A fitted model's guesses for known or invented materials (not first-principles results):

[ML-r2SCAN+rVV10 with HSE06 band edges] P31c Si3N4(10-10) on F-43m InP(110): VBO (Si3N4 − InP) = -1.27 eV
[ML-r2SCAN+rVV10 with HSE06 band edges] CdTe(100) (F-43m) grown on AgIn5Se8(001) (P-42m): VBO (CdTe − AgIn5Se8) = 1.22 eV
[ML-r2SCAN+rVV10 with HSE06 band edges] K2Te(110) (Fm-3m) grown on Ga2AsP(100) (P-4m2) [zincblende (110)], lattice match 2: VBO (K2Te − Ga2AsP) = -1.04 eV
[ML-r2SCAN+rVV10 with HSE06 band edges] Fm-3m MgO(100) on Pm-3m LaAlO3(110): VBO (MgO − LaAlO3) = 0.97 eV
[ML-r2SCAN+rVV10 with HSE06 band edges] KTaO3(110) (Pm-3m) grown on Ba2ZnAs2(110) (Ibam): VBO (KTaO3 − Ba2ZnAs2) = -3.82 eV
[ML-r2SCAN+rVV10 with HSE06 band edges] KLaTe2(10-14) (R-3m) grown on BiGaO3(100) (Pcca): VBO (KLaTe2 − BiGaO3) = 1.80 eV
[ML-r2SCAN+rVV10 with HSE06 band edges] P63/m Si3N4(10-10) on Pnma NdRhO3(001) (remark: 4f levels left out): VBO (Si3N4 − NdRhO3) = 0.13 eV
[ML-r2SCAN+rVV10 with HSE06 band edges] R-3m CdCl2(0001) on P-4m2 AlGaAs2(100) [zincblende (110)]: VBO (CdCl2 − AlGaAs2) = -3.53 eV
[ML-r2SCAN+rVV10 with HSE06 band edges] Fm-3m SnF3(100) on R3m MoS2(0001): VBO (SnF3 − MoS2) = -2.22 eV
[ML-r2SCAN+rVV10 with HSE06 band edges] CuGaS2(110) (I-42d) grown on Se(10-10) (P3121): VBO (CuGaS2 − Se) = 0.00 eV
[ML-r2SCAN+rVV10 with HSE06 band edges] Bi2Te3(0001) (R-3m) grown on BaSnO3(100) (Pm-3m): VBO (Bi2Te3 − BaSnO3) = 1.09 eV
[ML-r2SCAN+rVV10 with HSE06 band edges] P4/nmm PrOCl(001) on P63/mmc MoSe2(0001), fit 2 (remark: 4f levels left out): VBO (PrOCl − MoSe2) = -2.66 eV
[ML-r2SCAN+rVV10 with HSE06 band edges] Ga3PO7(11-20) (R3m) grown on BaSe(100) (Fm-3m): VBO (Ga3PO7 − BaSe) = -2.29 eV
[ML-r2SCAN+rVV10 with HSE06 band edges] Pnma CaH2(100) on Fd-3m ZnAl2S4(100), fit 2: VBO (CaH2 − ZnAl2S4) = 0.30 eV
[ML-r2SCAN+rVV10 with HSE06 band edges] R3m GeTe(11-20) on Pm-3m SrTiO3(100), fit 2: VBO (GeTe − SrTiO3) = 2.84 eV
[ML-r2SCAN+rVV10 with HSE06 band edges] I-4 ZnAl2Te4(100) on P41212 SiO2(100): VBO (ZnAl2Te4 − SiO2) = 3.72 eV
[ML-r2SCAN+rVV10 with HSE06 band edges] ZnSe(100) (F-43m) grown on BP(110) (F-43m): VBO (ZnSe − BP) = -0.51 eV
[ML-r2SCAN+rVV10 with HSE06 band edges] Fm-3m CaF2(111) on F-43m InP(110): VBO (CaF2 − InP) = -5.02 eV
[ML-r2SCAN+rVV10 with HSE06 band edges] AlAs(110) (F-43m) grown on BP(110) (F-43m), lattice match 2: VBO (AlAs − BP) = -0.59 eV
[ML-r2SCAN+rVV10 with HSE06 band edges] Ag2BaSnSe4(100) (I222) grown on Sr4As2O(001) (I4/mmm): VBO (Ag2BaSnSe4 − Sr4As2O) = 0.35 eV
[ML-r2SCAN+rVV10 with HSE06 band edges] Ge(100) (Fd-3m) grown on TmNiSb(100) (F-43m) (remark: 4f levels left out): VBO (Ge − TmNiSb) = 0.15 eV
[ML-r2SCAN+rVV10 with HSE06 band edges] SrMg2Sb2(0001) (P-3m1) grown on KH(110) (Fm-3m): VBO (SrMg2Sb2 − KH) = 2.69 eV
[ML-r2SCAN+rVV10 with HSE06 band edges] Bi2O2Se(103) (I4/mmm) grown on GeO2(10-10) (P3121): VBO (Bi2O2Se − GeO2) = 2.74 eV
[ML-r2SCAN+rVV10 with HSE06 band edges] BaWO4(001) (I41/a) grown on CuInSe2(101) (I-42d), lattice match 2: VBO (BaWO4 − CuInSe2) = -3.26 eV
[ML-r2SCAN+rVV10 with HSE06 band edges] GeSb2Te4(0001) (R-3m) grown on MgF2(110) (P42/mnm): VBO (GeSb2Te4 − MgF2) = 6.57 eV
[ML-r2SCAN+rVV10 with HSE06 band edges] F-43m BN(100) on Fm-3m BaO(100): VBO (BN − BaO) = 1.14 eV
[ML-r2SCAN+rVV10 with HSE06 band edges] AcOBr(001) (P4/nmm) grown on PbS(100) (Fm-3m): VBO (AcOBr − PbS) = -3.07 eV
[ML-r2SCAN+rVV10 with HSE06 band edges] LiBr(110) (Fm-3m) grown on InS(100) (Pnnm), lattice match 3: VBO (LiBr − InS) = -0.37 eV
[ML-r2SCAN+rVV10 with HSE06 band edges] Cm InGa3N4(010) [wurtzite (11-20)] on Fd-3m Si(111), fit 2: VBO (InGa3N4 − Si) = -1.39 eV
[ML-r2SCAN+rVV10 with HSE06 band edges] InN(11-20) (P63mc) grown on V2Se9(110) (C2/c): VBO (InN − V2Se9) = -0.55 eV
[ML-r2SCAN+rVV10 with HSE06 band edges] P42/mnm FeF2(110) on I4/mmm Ba2ZrO4(001): VBO (FeF2 − Ba2ZrO4) = 1.18 eV
[ML-r2SCAN+rVV10 with HSE06 band edges] C2/c Y2MoO6(100) on P63/mmc Al5C3N(0001): VBO (Y2MoO6 − Al5C3N) = -1.98 eV